Rough figures, taken from calculations and perturbed at random

approximate HSE06 run on HfZrO4 [Pc], nearest-neighbour configuration of the F-on-O substitution and La substituting for Hf, an ordered alloy (remark: the host may rearrange around F_O–La_Hf(+2)) finished: transition level below conduction band (+2/+1) = 5.11 eV
approximate HSE06 run on diamond (C), Ge on C's site next to Mg on C's site finished: -1/-2 transition level relative to the CBM (downward) = 0.37 eV
approximate HSE06 run on monoclinic ZrO2, Ta_Zr substitutional defect and the O monovacancy side by side finished: depth of the +1/0 level below the CBM = 0.87 eV
approximate HSE06 run on rutile SnO2 [P42/mnm], Al_Sn-V_O complex (remark: at or just beyond a band edge in HSE06) finished: CBM-referenced depth of ε(+1/0) = -0.64 eV